Estimated by a model fitted to DFT

compound	functional	remark	result
cubic Li₃NbO₄ (100) covered by cubic CsPbBr₃ (100)	ML-estimated r2SCAN+rVV10	-	work per unit area to separate the interface into two free surfaces 0.44 J m-2
monoclinic LuTaO₄ (010) covered by hexagonal CdSe (112̄0)	ML-estimated r2SCAN+rVV10	-	work per unit area to separate the interface into two free surfaces 0.48 J m-2
rhombohedral Bi (0001) covered by cubic HfIr₃ (100)	ML-estimated r2SCAN+rVV10	-	work per unit area to separate the interface into two free surfaces 2.72 J m-2
hexagonal VB₂ (101̄1) covered by hexagonal Cd (0001)	ML-estimated r2SCAN+rVV10	-	work per unit area to separate the interface into two free surfaces 1.48 J m-2
Fm-3m Cu(111) on P63/mmc Ta4AlC3(0001)	ML-estimated r2SCAN+rVV10	-	work per unit area to separate the interface into two free surfaces 4.21 J m-2
Al (111)–YF₃ (010) (β-YF3 structure) interface	ML-estimated r2SCAN+rVV10	this method failed a lab check: a work of adhesion's change between two substrates	reversible work per unit area to separate the interface into two free surfaces 0.26 J m-2
orthorhombic Sr₂Ge (010) covered by cubic Pt (100)	ML-estimated r2SCAN+rVV10	this method failed a lab check: work of separation	work per unit area to separate the interface into two free surfaces 3.55 J m-2
orthorhombic Rb₂Se₃ (010) covered by cubic LiBr (110)	ML-estimated r2SCAN+rVV10	-	work per unit area to separate the interface into two free surfaces 0.33 J m-2
rhombohedral Cr₂O₃ (0001) covered by rhombohedral Bi₂Te₃ (0001)	ML-estimated r2SCAN+rVV10	-	work per unit area to separate the interface into two free surfaces 0.45 J m-2
Pm-3m RuAl(111) on Pnma SrV2O6(100)	ML-estimated r2SCAN+rVV10	this method failed a lab check: work of separation	work per unit area to separate the interface into two free surfaces 0.99 J m-2
tetragonal InGaSb₂ (100) [zincblende (110)] covered by monoclinic Hf₂Te (001)	ML-estimated r2SCAN+rVV10	this method failed a lab check: work of separation	work per unit area to separate the interface into two free surfaces 0.75 J m-2
cubic FeSi (110) covered by hexagonal BaAg₅ (112̄1)	ML-estimated r2SCAN+rVV10	this method failed a lab check: work of separation	work per unit area to separate the interface into two free surfaces 2.07 J m-2
Pm-3m NbRh3(100) on Fm-3m Ir(100)	ML-estimated r2SCAN+rVV10	-	work per unit area to separate the interface into two free surfaces 7.36 J m-2
orthorhombic P (010) covered by cubic PbSe (100)	ML-estimated r2SCAN+rVV10	-	work per unit area to separate the interface into two free surfaces 0.4 J m-2
tetragonal SrCu₂O₂ (100) covered by HfO₂ (010) (Pbca)	ML-estimated r2SCAN+rVV10	-	work per unit area to separate the interface into two free surfaces 1.76 J m-2
cubic Ni (110) covered by cubic Al (110)	ML-estimated r2SCAN+rVV10	-	work per unit area to separate the interface into two free surfaces 4.51 J m-2